Values estimated by a neural network for real and hypothetical materials (not first-principles results):

formula	symmetry	theory	remark	highest zone-center phonon frequency [cm-1]
MgSr₂SbO₆	R3̄	ML-DFT (r2SCAN)	without LO-TO splitting	728
MgMn₂B₂O₆	R3̄	ML-r2SCAN+U	without LO-TO splitting	1247
ZrCaTlF₇	Cmcm	ML-DFT (r2SCAN)	without LO-TO splitting	569
CuHf₂Y₂Te₂	I4/mmm	ML-DFT (r2SCAN)	without LO-TO splitting	207
TiB	Pnma	ML-DFT (r2SCAN)	without LO-TO splitting	733
ZrCuRbTe₃	P2₁/m	ML-r2SCAN+rVV10	without LO-TO splitting	205
Sr3ZrO5	P-4n2	ML-r2SCAN+rVV10	without LO-TO splitting	721
MgTiIrPt	I-4m2	ML-DFT (r2SCAN)	without LO-TO splitting	303